Machine-learning estimates for real and hypothetical materials (not first-principles results)

At the ML-DFT-r2SCAN level, La4Pt2Sn5 (C2/m) shows an elastic stiffness C12 of 48 GPa.
At the ML-r2SCAN+rVV10 level, Ca2CuGe (R3m) shows a maximum plasma energy ħω_p of 3.76 eV.
At the ML-r2SCAN+rVV10 shifted to the HSE06 gap level, KLi2Pb2Br7 (I4/mmm) shows a refractive index at 589 nm for light polarized along c of 2.07.
According to ML-DFT-r2SCAN, a LiSrN(100) slab (P4_2/mmc) has a predicted band gap energy at the crystal face of 0.22 eV.